Surrogate-model predictions

β-Ga2O3 (space group C2/m), Fe on Ga's site next to Si on O's site
functional: ML-hybrid DFT (HSE06)
remark: shallow levels aren't counted
(0/1−) defect level above the top of the valence band: 3.37 eV

diamond-cubic germanium (space group Fd3̄m), Bi–vacancy pair (Bi_Ge–V_Ge)
functional: ML-predicted hybrid DFT (HSE06)
remark: shallow levels aren't counted
(1−/2−) defect level above the top of the valence band: 0.42 eV

4H-silicon carbide (space group P6₃mc), Cl-on-C substitution complexed with a W-on-C substitution (Cl_C–W_C)
functional: ML-estimated hybrid DFT (HSE06)
remark: shallow levels aren't counted
(0/1−) defect level above the top of the valence band: 2.84 eV

rutile tin dioxide (space group P4₂/mnm), Ge-on-Sn substitution complexed with a Ta-on-Sn substitution (Ge_Sn–Ta_Sn)
functional: ML-estimated hybrid DFT (HSE06)
remark: shallow levels aren't counted
(2+/1+) defect level above the top of the valence band: 0.05 eV